Approximate values from a learned model (not calculations).

- LaNi6Zr(112) surface [P4/mmm]: ML-r2SCAN meta-GGA OH adsorption energy using the regularized-restored SCAN (r²SCAN) functional -1.6 eV
- H5PdC3(001) surface [Pc]: ML-RPBE adsorption energy of atomic hydrogen at the GGA-RPBE level 0.3 eV
- Mg3Ni20Si6(111) surface [Fm-3m]: ML-RPBE adsorption energy of atomic oxygen at the GGA-RPBE level -0.2 eV
- Ca2Ni2Ga [C2/c], (100) surface: an ML model of the study of adsorption in HSE06+D4 (starting from r2SCAN's structures) energy of adsorption of hydrogen from D4-corrected HSE06 -0.9 eV
- GePtTi(0001) surface [P63/mmc]: ML-RPBE adsorption energy of atomic oxygen at the GGA-RPBE level -1.0 eV
- BaIn2Se4 [I-42m], (102) surface: an ML model of the study of adsorption in HSE06+D4 (starting from r2SCAN+rVV10's structures) energy of adsorption of sulfur from D4-corrected HSE06 0.2 eV
- AcTa2C2 [R-3m], (01-15) surface: ML-r2SCAN meta-GGA COOH adsorption energy using the regularized-restored SCAN (r²SCAN) functional -2.8 eV
- IrMnO6Rh(0001) surface [P-31c]: an ML model of the study of adsorption in HSE06+D4 (starting from r2SCAN's structures) adsorption energy E_ads of CO calculated using HSE06 with the D4 dispersion correction -0.9 eV
- RhZn5(110) surface [Immm]: an ML model of the study of adsorption in HSE06+D4 (starting from r2SCAN's structures) adsorption energy E_ads of H2O calculated using HSE06 with the D4 dispersion correction -0.5 eV
- S2W5(100) surface [C2/c]: an ML model of the study of adsorption in HSE06+D4 (starting from r2SCAN's structures) energy of adsorption of hydrogen from D4-corrected HSE06 -0.5 eV
- Fe8SiZn2(113) surface [P4/mmm]: an ML model of the study of adsorption in HSE06 (starting from r2SCAN's structures) adsorption energy E_ads of N at the HSE06 level -0.9 eV
- Ge5S7 [C2/m], (001) surface: ML-RPBE adsorption energy of atomic nitrogen at the GGA-RPBE level 1.8 eV